Formula  Space group  Case  Method  Result
SnAs3 (tin arsenide)  #166  (11-20)-oriented surface  ML-RPBE  adsorption energy of H by RPBE 0.06 eV
Tm-Au compound TmAu  #63  (041)-oriented surface  ML-BEEF-vdW, on RPBE's structures  adsorption energy of CO by BEEF-vdW -1.21 eV